ML-HSE06 predicts that C22H26O6S (Amm2) has a predicted band gap of 4.26 eV.
ML-HSE06 predicts that TiVO4 (No. 13) has a predicted band gap of 2.29 eV.
ML-HSE06 gives Sm3AlC3 (Cmc21) (remark: 4f levels left out) a predicted band gap of 0.00 eV.
ML-HSE06 gives Zn3SnSc2Sb2Te2 (No. 119) a predicted band gap of 0.12 eV.
ML-HSE06 gives ErYO2(SeO4) (No. 15) (remark: 4f levels left out) a predicted band gap of 4.72 eV.
ML-HSE06 predicts that KAgLa2Br8 (P2/m) has a predicted band gap of 4.09 eV.
ML-HSE06 gives NiCoS2 (No. 123) a predicted band gap of 0.00 eV.
ML-HSE06 gives CsAc2In3Pd2F16 (P-1) a predicted band gap of 2.77 eV.
ML-HSE06 predicts that Sr2SnO4 (No. 74) has a predicted band gap of 3.79 eV.
ML-HSE06 predicts that Na6MnBr8 (No. 9) has a predicted band gap of 4.84 eV.
ML-HSE06 predicts that Y16In3Sn6Te6Se12 (Cmm2) has a predicted band gap of 0.00 eV.
ML-HSE06 predicts that CsPu(SO4)2 (No. 2) has a predicted band gap of 3.79 eV.